crystal; space group; system; theory; remark; result
CdZn₄Te₄S; #44; oxygen-for-tellurium substitution; ML-DD-RSH-CAM; further charges may be stable; (−1/0) thermodynamic transition level above the valence band edge 1.98 eV
amorphous Si17In19Te64; -; -; ML-r2SCAN+rVV10; a learned potential made the glass; Young's modulus E 20.9 GPa
CaSc8In3Co6Cu; I4mm; -; ML-r2SCAN; -; formation enthalpy -0.34 eV/atom
MgCdGe₂O₆(010) surface; #15; from the bulk band edges; ML-HSE06; -; ionization potential (IP) 8.11 eV